Estimates for ideal, clean interfaces

crystal	theory	remark	ideal work of separation (W_sep) [J m⁻²]
Co(0001) (P6_3/mmc)/YH2(111) (Fm-3m) interface	estimated r2SCAN+rVV10	-	2.4
CoGe2(201) (Cmce)/AlP(110) (F-43m) interface	estimated r2SCAN+rVV10	this method failed a lab check: work of separation	1.34
FeSi(100) (P2_13)/LiI(100) (Fm-3m) interface	estimated r2SCAN+rVV10	-	0.94
Fm-3m NdSe(100) on Cmcm YGe(001)	estimated r2SCAN+rVV10	-	1.12
Ru7B3(0001) (P6_3mc)/Bi2Te2Se(0001) (R-3m) interface	estimated r2SCAN+rVV10	this method failed a lab check: work of separation	2.37
P21212 Pd7Se4(010) on F-43m CuI(110)	estimated r2SCAN+rVV10	this method failed a lab check: work of separation	0.85
BaSiO3(001) (P2_12_12_1)/LaGaO3(110) (Pnma) interface	estimated r2SCAN+rVV10	-	1.14
Hf(0001) (P6_3/mmc)/Ti(10-11) (P6_3/mmc) interface	estimated r2SCAN+rVV10	-	4.08